Surrogate-model predictions

Task: estimate the ML-estimated r2SCAN+rVV10 result for the W (111) (Im-3m)/cubic ZnS (110) interface (remark: this method failed a lab check: work of separation).
Answer: interfacial work of separation 2.11 J/m2

Q: What does ML-estimated r2SCAN+rVV10 give for the cubic HfMo<sub>2</sub> (111)/tetragonal V<sub>3</sub>S (101) interface?
A: The interfacial work of separation is 4.64 J/m2.

Task: estimate the ML-estimated r2SCAN+rVV10 result for the cubic HfMo<sub>2</sub> (111)/rhombohedral KLaTe<sub>2</sub> (0001) interface (remark: this method failed a lab check: work of separation).
Answer: interfacial work of separation 0.44 J/m2

Q: What does ML-estimated r2SCAN+rVV10 give for the cubic Au (111)/cubic Ir (111) interface?
A: The interfacial work of separation is 3.05 J/m2.

Q: What does ML-estimated r2SCAN+rVV10 give for the trigonal TiSe<sub>2</sub> (0001)/cubic Ti<sub>2</sub>C (111) interface?
A: The interfacial work of separation is 3.18 J/m2.

Q: What does ML-estimated r2SCAN+rVV10 give for the trigonal Ti<sub>3</sub>O (10-11)/cubic Al (110) interface?
A: The interfacial work of separation is 3.75 J/m2.

Q: What does ML-estimated r2SCAN+rVV10 give for the TaN (11-20) (P-6m2)/cubic ThRh<sub>3</sub> (111) interface?
A: The interfacial work of separation is 4.36 J/m2.

Q: What does ML-estimated r2SCAN+rVV10 give for the hexagonal YSi<sub>2</sub> (10-11)/orthorhombic MoO<sub>3</sub> (100) interface (remark: this method failed a lab check: work of separation)?
A: The interfacial work of separation is 1.61 J/m2.

Task: estimate the ML-estimated r2SCAN+rVV10 result for I4/mmm SrGa4(101) on Pm-3m RuAl(110).
Answer: interfacial work of separation 3.18 J/m2

Q: What does ML-estimated r2SCAN+rVV10 give for the orthorhombic BaTiO<sub>3</sub> (010)/orthorhombic ScAlN<sub>2</sub> (100) [wurtzite (11-20)] interface?
A: The interfacial work of separation is 2.04 J/m2.

Q: What does ML-estimated r2SCAN+rVV10 give for Fm-3m Rh(110) on I-42d AgInTe2(110) (remark: this method failed a lab check: work of separation)?
A: The interfacial work of separation is 2.49 J/m2.

Task: estimate the ML-estimated r2SCAN+rVV10 result for the orthorhombic CoB (110)/rhombohedral GaF<sub>3</sub> (10-14) interface (remark: this method failed a lab check: work of separation).
Answer: interfacial work of separation 0.99 J/m2

Q: What does ML-estimated r2SCAN+rVV10 give for the monoclinic Sr<sub>2</sub>Ru<sub>3</sub>O<sub>10</sub> (100)/cubic HfIr<sub>3</sub> (111) interface?
A: The interfacial work of separation is 2.32 J/m2.

Task: estimate the ML-estimated r2SCAN+rVV10 result for Pm-3n V3Sb(110) on F-43m CdS(110) (remark: this method failed a lab check: work of separation).
Answer: interfacial work of separation 2.84 J/m2

Q: What does ML-estimated r2SCAN+rVV10 give for the hexagonal YCo<sub>5</sub> (10-10)/cubic Ag (100) interface?
A: The interfacial work of separation is 2.69 J/m2.

Q: What does ML-estimated r2SCAN+rVV10 give for the cubic LaSn<sub>3</sub> (111)/cubic YPd<sub>3</sub> (111) interface?
A: The interfacial work of separation is 2.29 J/m2.

Q: What does ML-estimated r2SCAN+rVV10 give for Fe (110) on top of rutile-structured GeO<sub>2</sub> (101) (remark: this method failed a lab check: a work of adhesion's change between two substrates)?
A: The interfacial work of separation is 2.53 J/m2.

Task: estimate the ML-estimated r2SCAN+rVV10 result for P-3m1 SrZn2P2(0001) on F-43m InP(111)B.
Answer: interfacial work of separation 1.2 J/m2

Task: estimate the ML-estimated r2SCAN+rVV10 result for the TaN (11-20) (P-6m2)/rhombohedral Ni<sub>3</sub>C (01-12) interface.
Answer: interfacial work of separation 4 J/m2

Task: estimate the ML-estimated r2SCAN+rVV10 result for the cubic Cs (100)/tetragonal Ti<sub>4</sub>O<sub>5</sub> (100) interface.
Answer: interfacial work of separation 0.75 J/m2

Q: What does ML-estimated r2SCAN+rVV10 give for the tetragonal TbPO<sub>4</sub> (100)/rhombohedral CuInO<sub>2</sub> (01-12) interface?
A: The interfacial work of separation is 1.26 J/m2.

Q: What does ML-estimated r2SCAN+rVV10 give for the cubic YPt<sub>2</sub> (100)/cubic Ni<sub>3</sub>Si (100) interface?
A: The interfacial work of separation is 3.71 J/m2.

Task: estimate the ML-estimated r2SCAN+rVV10 result for P63/mmc PtSb(10-10) on Fd-3m ZnAl2O4(110) (remark: this method failed a lab check: work of separation).
Answer: interfacial work of separation 1.08 J/m2

Q: What does ML-estimated r2SCAN+rVV10 give for the cubic CoSi<sub>2</sub> (110)/rhombohedral NdAlO<sub>3</sub> (10-14) interface (remark: this method failed a lab check: work of separation)?
A: The interfacial work of separation is 1.59 J/m2.

Q: What does ML-estimated r2SCAN+rVV10 give for the cubic PbTe (110)/cubic Th<sub>3</sub>Sb<sub>4</sub> (110) interface?
A: The interfacial work of separation is 0.94 J/m2.

Task: estimate the ML-estimated r2SCAN+rVV10 result for Nb (110) on top of W<sub>2</sub>C (101) (remark: this method has passed no lab check, and failed one on pairs that react).
Answer: interfacial work of separation 4.74 J/m2

Q: What does ML-estimated r2SCAN+rVV10 give for the cubic Cu (100)/orthorhombic YSi (111) interface?
A: The interfacial work of separation is 2.42 J/m2.

Task: estimate the ML-estimated r2SCAN+rVV10 result for I-42d MgSiAs2(110) on Fm-3m CaO(100).
Answer: interfacial work of separation 0.54 J/m2

Task: estimate the ML-estimated r2SCAN+rVV10 result for the orthorhombic Pd<sub>2</sub>B (010)/hexagonal YCu<sub>5</sub> (10-10) interface.
Answer: interfacial work of separation 3.05 J/m2

Task: estimate the ML-estimated r2SCAN+rVV10 result for the cubic Th (100)/orthorhombic WP<sub>2</sub> (010) interface.
Answer: interfacial work of separation 3.05 J/m2

Task: estimate the ML-estimated r2SCAN+rVV10 result for the orthorhombic AuSn<sub>4</sub> (001)/hexagonal ZrNi<sub>3</sub> (10-10) interface.
Answer: interfacial work of separation 2.69 J/m2

Task: estimate the ML-estimated r2SCAN+rVV10 result for Fm-3m NdSb(100) on P63/mmc MoS2(0001) (remark: this method failed a lab check: work of separation).
Answer: interfacial work of separation 0.43 J/m2